Approximate values from a learned model for materials that may not exist

formula & space group & system & functional & remark & result \\
\hline
GaTe & #160 & Al incorporated on the Te sublattice & ML-HSE06 & further charges may be stable & transition level ε(-/0) measured from the VBM 0.10 eV \\
CsSmS2 & #194 & F incorporated on the S sublattice & an ML model of the study of a defect (r2SCAN+rVV10, against HSE06's band edges) & further charges may be stable & formation energy of the defect with the Fermi level at mid-gap, under growth conditions that favour it -0.34 eV \\
(12-32)-oriented YScO3 surface & #161 & - & ML-r²SCAN & - & valence band maximum below the vacuum level 5.45 eV \\
Sc3IrGa2 & #123 & - & ML-r²SCAN & - & incompressibility 107 GPa \\
CsV(SO4)2 & #147 & - & ML-r²SCAN & - & static dielectric constant κ 6.8 \\
(112)-oriented MgMnS2 surface & #115 & - & ML-r²SCAN & - & surface formation energy 0.68 J/m² \\
Rh3Al deposited on a-Al2O3, with 7 O/nm² at the interface & - & - & ML-r²SCAN & a learned potential made the glass & unrelaxed Wad 2.77 J/m² \\
NbAl3 on Si(110) & - & - & ML-r2SCAN with HSE06 band edges & this method failed a lab check & n-SBH 0.43 eV \\
RbSr4Mn6B3S18 & #9 & - & ML-r²SCAN & - & optical permittivity ε_opt 6.12 \\
Pb2Mn5O12 & #12 & - & ML-HSE06 & - & optical permittivity ε_opt 5.73 \\
bcc Rh & - & dilute Sc impurity & ML-r²SCAN & - & E_sol relative to the pure solute element -2.51 eV \\
Zn0.9375Mg0.0625Se/In0.125Ga0.875As, (110) orientation, at the in-plane lattice constant of GaAs & - & - & ML-HSE06 with spin–orbit coupling & this method failed a lab check & VBM of Zn0.9375Mg0.0625Se relative to In0.125Ga0.875As -1.08 eV \\